Machine-learning estimates, not calculations

ZnS (F-43m), Zn-site La with an adjacent Zn vacancy in charge state -1, zinc-blende
functional: estimated r2SCAN
migration barrier: 1.8 eV